Machine-learning estimates, not calculations

When I4/mmm Pt2Si(112) on P21/m TiS3(001) is calculated with ML-r2SCAN+rVV10 (remark: this method failed a lab check: work of separation), the work of separation is 0.7 J/m².

We ran ML-r2SCAN+rVV10 on Fe<sub>3</sub>C (010) [Pnma] deposited on BaI<sub>2</sub> (001) [Pnma] (remark: this method failed a lab check: work of separation) and found that its work of separation is 0.63 J/m².

We ran ML-r2SCAN+rVV10 on TiPtGe (110) [F-43m] deposited on Co<sub>3</sub>O<sub>4</sub> (110) [Fd-3m] and found that its work of separation is 3.55 J/m².

We ran ML-r2SCAN+rVV10 on Pm-3m LaPb3(100) on P42/mmc PtS(101) (remark: this method failed a lab check: work of separation) and found that its work of separation is 2.13 J/m².

We ran ML-r2SCAN+rVV10 on Pnma Cr3C2(101) on Im-3m Li(110) and found that its work of separation is 2.14 J/m².

When Ir (111) [Fm-3m] deposited on TaRuSb (110) [F-43m] is calculated with ML-r2SCAN+rVV10 (remark: this method failed a lab check: work of separation), the work of separation is 4.38 J/m².

When CoGe<sub>2</sub> (110) [Cmce] deposited on YB<sub>6</sub> (110) [Pm-3m] is calculated with ML-r2SCAN+rVV10, the work of separation is 2.9 J/m².

We ran ML-r2SCAN+rVV10 on Co (10-11) [P6<sub>3</sub>/mmc] deposited on InSb (110) [F-43m] (remark: this method failed a lab check: work of separation) and found that its work of separation is 1.96 J/m².